# Predictions of a model fitted to DFT for materials that may not exist

Crystal & Space group & Functional & Result \\
\hline
Ga$_{3}$Pt$_{12}$Zn & P4/mmm, No. 123 & ML-DFT (r2SCAN) & heat of formation -0.45 eV atom⁻¹ \\
Sr$_{2}$ScBiTeS$_{3}$ & C2/m, No. 12 & ML-DFT (r2SCAN) & electronic part of the relative permittivity at the r²SCAN level 8.0 \\